Surrogate-model predictions

We ran ML-HSE06 hybrid DFT on Al on Hf's site next to Si on O's site in monoclinic HfO2 (P21/c) (remark: shallow levels aren't counted) and found that its E(+3/+1) - E_VBM is 3.07 eV. We ran ML-predicted HSE06 hybrid DFT on Ge on Al's site next to interstitial Na in α-Al2O3 (R-3c) (remark: shallow levels aren't counted) and found that its E(0/−2) - E_VBM is 7.13 eV. We ran ML-predicted HSE06 hybrid DFT on a defect pair of an O interstitial defect and a S dopant on a Ge site in zinc-blende Si0.5Ge0.5 (ordered mixed crystal) (remark: shallow levels aren't counted) and found that its E(+2/0) - E_VBM is 0.55 eV. We ran ML-estimated HSE06 hybrid DFT on interstitial C next to interstitial Mn in diamond cubic Si (Fd-3m) (remark: shallow levels aren't counted) and found that its acceptor ionization energy (0/−1) is 1.04 eV. We ran ML-HSE06 hybrid DFT on a defect pair of a Mn interstitial defect and an As dopant on a Ca site in fluorite calcium fluoride (remark: shallow levels aren't counted) and found that its acceptor ionization energy (0/−1) is 6.85 eV. We ran surrogate HSE06 hybrid DFT on a defect pair of a C dopant on a N site and a Br dopant on a N site in beta-silicon nitride (remark: shallow levels aren't counted) and found that its E(+2/+1) - E_VBM is 0.69 eV. We ran ML-estimated HSE06 hybrid DFT on interstitial H next to interstitial Li in h-BN (P63/mmc) (remark: shallow levels aren't counted) and found that its E(+2/0) - E_VBM is 1.53 eV. We ran ML-estimated HSE06 hybrid DFT on a defect pair of a Ti dopant on a Si site and a N dopant on an O site in hafnon (hafnium silicate) (remark: shallow levels aren't counted) and found that its E(+2/+1) - E_VBM is 1.17 eV. We ran ML-HSE06 hybrid DFT on a defect pair of a Si-site vacancy and a La dopant on a C site in 4H-silicon carbide (#186) (remark: shallow levels aren't counted) and found that its E(+1/0) - E_VBM is 1.32 eV. We ran ML-HSE06 hybrid DFT on a defect pair of a Re dopant on a Mo site and a Na dopant on a Mo site in 2H-molybdenum disulfide (remark: shallow levels aren't counted) and found that its acceptor ionization energy (0/−1) is 0.26 eV. We ran ML-predicted HSE06 hybrid DFT on As on Zr's site next to Ti on Zr's site in monoclinic ZrO2 (P21/c) (remark: shallow levels aren't counted) and found that its E(+2/+1) - E_VBM is 0.39 eV. When a defect pair of a Sb dopant on a Si site and a C dopant on an O site in low quartz (silica) is calculated with ML-estimated HSE06 hybrid DFT (remark: shallow levels aren't counted), the acceptor ionization energy (0/−1) is 4.74 eV. When C on Ga's site next to interstitial Cr in wurtzite GaN (P63mc) is calculated with ML-HSE06 hybrid DFT (remark: shallow levels aren't counted), the E(+1/0) - E_VBM is 3.02 eV. We ran surrogate HSE06 hybrid DFT on C on La's site next to Sr on La's site in hexagonal La2O3 (P-3m1) (remark: shallow levels aren't counted) and found that its E(+3/+2) - E_VBM is 0.45 eV. We ran ML-HSE06 hybrid DFT on a defect pair of a Li dopant on an In site and a Hf dopant on a Ga site in IGZO (InGaZnO4) (#10) (ordered mixed crystal) (remark: shallow levels aren't counted) and found that its acceptor ionization energy (0/−1) is 0.77 eV. We ran ML-predicted HSE06 hybrid DFT on La on Ga's site next to Sr on Ga's site in zinc-blende GaSb (F-43m) (remark: shallow levels aren't counted) and found that its acceptor ionization energy (0/−1) is 0.09 eV. When a defect pair of a Zr dopant on a Zn site and a C dopant on a Zn site in zinc selenide (ZnSe) is calculated with ML-estimated HSE06 hybrid DFT (remark: shallow levels aren't counted), the E(+4/+2) - E_VBM is 0.49 eV. When a defect pair of an In-site vacancy and a Sb dopant on an In site in CuAu-I ordered In0.5Ga0.5As (#115) (ordered mixed crystal) is calculated with ML-predicted HSE06 hybrid DFT (remark: shallow levels aren't counted), the acceptor ionization energy (0/−1) is 0.44 eV. We ran estimated HSE06 hybrid DFT on a defect pair of a W dopant on a Sn site and a Mg dopant on a Sn site in cassiterite (tin dioxide) (remark: shallow levels aren't counted) and found that its E(+1/0) - E_VBM is 0.47 eV. We ran ML-HSE06 hybrid DFT on a defect pair of a Si dopant on a Ga site and a K dopant on a Ga site in gallium phosphide (GaP) (remark: shallow levels aren't counted) and found that its E(+1/0) - E_VBM is 0.36 eV. We ran ML-HSE06 hybrid DFT on a defect pair of a Cu interstitial defect and a C dopant on a Ge site in rutile germanium dioxide (remark: shallow levels aren't counted) and found that its acceptor ionization energy (0/−1) is 3.64 eV. When a defect pair of a vanadium interstitial defect and a K interstitial defect in β-gallium oxide (#12) is calculated with ML-predicted HSE06 hybrid DFT (remark: shallow levels aren't counted), the E(+2/+1) - E_VBM is 3.58 eV. When a defect pair of a Sn dopant on an Al site and a Ga dopant on an Al site in aluminum nitride (AlN) is calculated with surrogate HSE06 hybrid DFT (remark: shallow levels aren't counted), the E(+1/−1) - E_VBM is 4.49 eV. We ran ML-HSE06 hybrid DFT on a defect pair of an O interstitial and a Mg dopant on an In site in bixbyite indium oxide (#206) (remark: shallow levels aren't counted) and found that its acceptor ionization energy (0/−1) is 1.71 eV. When a defect pair of a Se dopant on an As site and a Ba dopant on a Ga site in gallium arsenide (GaAs) is calculated with ML-predicted HSE06 hybrid DFT (remark: shallow levels aren't counted), the E(+1/0) - E_VBM is 0.07 eV. When a defect pair of a Sc dopant on an In site and a Na dopant on an In site in indium phosphide (InP) is calculated with estimated HSE06 hybrid DFT (remark: shallow levels aren't counted), the acceptor ionization energy (0/−1) is 0.21 eV. We ran ML-estimated HSE06 hybrid DFT on a defect pair of a Co interstitial defect and a Mg antisite on the O site in magnesium oxide (MgO) (remark: shallow levels aren't counted) and found that its E(−1/−2) - E_VBM is 6.33 eV. We ran ML-HSE06 hybrid DFT on a defect pair of a S dopant on an O site and a Fe dopant on a Zn site in zinc oxide (ZnO) (remark: shallow levels aren't counted) and found that its E(+1/0) - E_VBM is 1.81 eV. When a defect pair of a Sn dopant on a Ti site and an I dopant on an O site in anatase (titanium dioxide) is calculated with ML-predicted HSE06 hybrid DFT (remark: shallow levels aren't counted), the E(+6/+5) - E_VBM is 0.45 eV.